ML-HSE06 + spin-orbit coupling predicts that the GaAsSb (50% Sb)/Al$_{0.5625}$Ga$_{0.4375}$As$_{0.5}$Sb$_{0.5}$ heterojunction, strained to AlAs$_{0.875}$Sb$_{0.125}$ (110) (remark: this method failed a lab check) has a conduction band offset of Al$_{0.5625}$Ga$_{0.4375}$As$_{0.5}$Sb$_{0.5}$ with respect to GaAs$_{0.5}$Sb$_{0.5}$ of 0.12 eV.
ML-HSE06 + spin-orbit coupling gives the Si/Al$_{0.5}$Ga$_{0.5}$As$_{0.5}$P$_{0.4375}$Sb$_{0.0625}$ heterojunction, strained to Ge (001) (remark: this method failed a lab check) a conduction band offset of Al$_{0.5}$Ga$_{0.5}$As$_{0.5}$P$_{0.4375}$Sb$_{0.0625}$ with respect to Si of 0.74 eV.
ML-HSE06 + spin-orbit coupling gives InAs0.375P0.625/AlSb on InP(001) (remark: this method failed a lab check) a conduction band offset of AlSb with respect to InAs$_{0.375}$P$_{0.625}$ of 0.75 eV.
ML-HSE06 + spin-orbit coupling gives the Ge/InAlAs (37.5% In) heterojunction, strained to InP (001) (remark: this method failed a lab check) a conduction band offset of In$_{0.375}$Al$_{0.625}$As with respect to Ge of 0.51 eV.
ML-HSE06 + spin-orbit coupling predicts that the InAlP (6.25% In)/AlAs heterojunction, strained to AlAs (001) (remark: this method failed a lab check) has a conduction band offset of AlAs with respect to In$_{0.0625}$Al$_{0.9375}$P of 0.38 eV.
ML-HSE06 + spin-orbit coupling predicts that In0.125Ga0.875As/Al0.25Ga0.75As0.8125Sb0.1875 on In0.25Al0.75As(001) (remark: this method failed a lab check) has a conduction band offset of Al$_{0.25}$Ga$_{0.75}$As$_{0.8125}$Sb$_{0.1875}$ with respect to In$_{0.125}$Ga$_{0.875}$As of 0.37 eV.
ML-HSE06 + spin-orbit coupling gives the AlSb/InAlAs (81.25% In) heterojunction, strained to In$_{0.25}$Al$_{0.75}$Sb (001) (remark: this method failed a lab check) a conduction band offset of In$_{0.8125}$Al$_{0.1875}$As with respect to AlSb of -1.23 eV.
ML-HSE06 + spin-orbit coupling predicts that the Ge/GaAsSb (6.25% Sb) heterojunction, strained to Ge (001) (remark: this method failed a lab check) has a conduction band offset of GaAs$_{0.9375}$Sb$_{0.0625}$ with respect to Ge of -0.06 eV.
ML-HSE06 + spin-orbit coupling predicts that the ZnSeTe (6.25% Te)/In$_{0.0625}$Al$_{0.625}$Ga$_{0.3125}$As heterojunction, strained to GaAs (110) (remark: this method failed a lab check) has a conduction band offset of In$_{0.0625}$Al$_{0.625}$Ga$_{0.3125}$As with respect to ZnSe$_{0.9375}$Te$_{0.0625}$ of 0.29 eV.
ML-HSE06 + spin-orbit coupling predicts that the SiGe (90.625% Ge)/GaAs heterojunction, strained to GaAs (001) (remark: this method failed a lab check) has a conduction band offset of GaAs with respect to Si$_{0.09375}$Ge$_{0.90625}$ of -0.01 eV.
ML-HSE06 + spin-orbit coupling predicts that InAs/In0.3125Ga0.6875As0.1875Sb0.8125 on AlSb(001) (remark: this method failed a lab check) has a conduction band offset of In$_{0.3125}$Ga$_{0.6875}$As$_{0.1875}$Sb$_{0.8125}$ with respect to InAs of 0.55 eV.
ML-HSE06 + spin-orbit coupling predicts that the GaAsSb (87.5% Sb)/InAs$_{0.5625}$P$_{0.1875}$Sb$_{0.25}$ heterojunction, strained to In$_{0.9375}$Ga$_{0.0625}$As (001) (remark: this method failed a lab check) has a conduction band offset of InAs$_{0.5625}$P$_{0.1875}$Sb$_{0.25}$ with respect to GaAs$_{0.125}$Sb$_{0.875}$ of -0.63 eV.
ML-HSE06 + spin-orbit coupling gives the InGaAs (75% In)/AlGaSb (87.5% Al) heterojunction, strained to ZnTe (110) (remark: this method failed a lab check) a conduction band offset of Al$_{0.875}$Ga$_{0.125}$Sb with respect to In$_{0.75}$Ga$_{0.25}$As of 1.37 eV.
ML-HSE06 + spin-orbit coupling gives In0.125Al0.5625Ga0.3125N/In0.1875Al0.125Ga0.6875N on GaN(0001) (remark: this method failed a lab check) a conduction band offset of In$_{0.1875}$Al$_{0.125}$Ga$_{0.6875}$N with respect to In$_{0.125}$Al$_{0.5625}$Ga$_{0.3125}$N of -0.62 eV.
ML-HSE06 + spin-orbit coupling gives the InGaAs (93.75% In)/InAsP (25% P) heterojunction, strained to GaAs (001) (remark: this method failed a lab check) a conduction band offset of InAs$_{0.75}$P$_{0.25}$ with respect to In$_{0.9375}$Ga$_{0.0625}$As of 0.13 eV.
ML-HSE06 + spin-orbit coupling gives the AlGaN (50% Al)/CdZnO (25% Cd) heterojunction, strained to In$_{0.375}$Al$_{0.625}$N (0001) (remark: this method failed a lab check) a conduction band offset of Cd$_{0.25}$Zn$_{0.75}$O with respect to Al$_{0.5}$Ga$_{0.5}$N of -1.31 eV.
ML-HSE06 + spin-orbit coupling gives the SiGe (84.375% Ge)/SiGe (25% Ge) heterojunction, strained to Ge (110) (remark: this method failed a lab check) a conduction band offset of Si$_{0.75}$Ge$_{0.25}$ with respect to Si$_{0.15625}$Ge$_{0.84375}$ of -0.31 eV.
ML-HSE06 + spin-orbit coupling predicts that the HgCdTe (37.5% Hg)/CdMgTe (12.5% Cd) heterojunction, strained to CdTe (001) (remark: this method failed a lab check) has a conduction band offset of Cd$_{0.125}$Mg$_{0.875}$Te with respect to Hg$_{0.375}$Cd$_{0.625}$Te of 1.32 eV.
ML-HSE06 + spin-orbit coupling gives the Al$_{0.0625}$Ga$_{0.9375}$As$_{0.3125}$P$_{0.6875}$/SiSn (3.125% Sn) heterojunction, strained to GaP (001) (remark: this method failed a lab check) a conduction band offset of Si$_{0.96875}$Sn$_{0.03125}$ with respect to Al$_{0.0625}$Ga$_{0.9375}$As$_{0.3125}$P$_{0.6875}$ of -0.56 eV.
ML-HSE06 + spin-orbit coupling predicts that the In$_{0.25}$Ga$_{0.75}$As$_{0.125}$Sb$_{0.875}$/InAlP (75% In) heterojunction, strained to In$_{0.625}$Al$_{0.375}$As (001) (remark: this method failed a lab check) has a conduction band offset of In$_{0.75}$Al$_{0.25}$P with respect to In$_{0.25}$Ga$_{0.75}$As$_{0.125}$Sb$_{0.875}$ of 0.02 eV.
ML-HSE06 + spin-orbit coupling gives the In$_{0.875}$Al$_{0.125}$As$_{0.6875}$P$_{0.3125}$/Al$_{0.875}$Ga$_{0.125}$As$_{0.625}$Sb$_{0.375}$ heterojunction, strained to InP (001) (remark: this method failed a lab check) a conduction band offset of Al$_{0.875}$Ga$_{0.125}$As$_{0.625}$Sb$_{0.375}$ with respect to In$_{0.875}$Al$_{0.125}$As$_{0.6875}$P$_{0.3125}$ of 0.74 eV.
ML-HSE06 + spin-orbit coupling predicts that the InGaAs (50% In)/In$_{0.25}$Al$_{0.75}$As$_{0.875}$Sb$_{0.125}$ heterojunction, strained to Ge (001) (remark: this method failed a lab check) has a conduction band offset of In$_{0.25}$Al$_{0.75}$As$_{0.875}$Sb$_{0.125}$ with respect to In$_{0.5}$Ga$_{0.5}$As of 0.56 eV.
ML-HSE06 + spin-orbit coupling predicts that the AlGaAs (18.75% Al)/GaAsP (68.75% P) heterojunction, strained to GaAs (001) (remark: this method failed a lab check) has a conduction band offset of GaAs$_{0.3125}$P$_{0.6875}$ with respect to Al$_{0.1875}$Ga$_{0.8125}$As of 0.05 eV.
ML-HSE06 + spin-orbit coupling gives the InAs/In$_{0.1875}$Al$_{0.8125}$As$_{0.125}$Sb$_{0.875}$ heterojunction, strained to InP (001) (remark: this method failed a lab check) a conduction band offset of In$_{0.1875}$Al$_{0.8125}$As$_{0.125}$Sb$_{0.875}$ with respect to InAs of 1.05 eV.